Estimated by a model fitted to DFT

compound & system & method & remark & result \\
\hline
4H-SiC & Re on C's site next to interstitial Fe & ML-HSE06 & - & binding energy (attraction positive) for Re_C(-1) + Fe_i(0) → Re_C–Fe_i(-1) 1.03 eV \\
ZrO2 & Ni(i) in charge state +1, tetragonal & surrogate r2SCAN & - & migration enthalpy 1.71 eV \\
monoclinic HfO2 & interstitially diffusing In with charge +1 & ML-r2SCAN & - & hopping barrier for long-range diffusion 2.37 eV \\
β-Ga2O3 & first-neighbour pair formed by Zn on the Ga sublattice and a single Ge atom replacing Ga & estimated HSE06 & - & binding energy (positive if they attract) (between neutral defects) 3.72 eV \\
α-Al2O3 & Na_Al substitution paired with Re replacing an Al atom & ML-predicted HSE06 & shallow levels aren't counted & thermodynamic charge transition level (0/-1) from the valence band 3.81 eV \\
silicon & complex of substitutional molybdenum on the silicon sublattice and a silicon vacancy & surrogate HSE06 & shallow levels aren't counted & depth of the -1/-2 level below the CBM 0.11 eV \\
cubic BN & C_N-Si_B pair & ML-predicted HSE06 & - & binding energy (positive if they attract) (Fermi level at the valence band's top) -0.04 eV \\
α-quartz SiO2 & interstitial C in the first coordination shell of C on the Si sublattice & estimated HSE06 & shallow levels aren't counted & transition level above valence band (+1/0) 3.65 eV \\